Estimated by a model fitted to DFT

With ML-r²SCAN+rVV10, we obtain for Nb(110) [Im-3m]/MoB(001) [I41/amd] an ideal work of separation (W_sep) of 5.1 J/m2.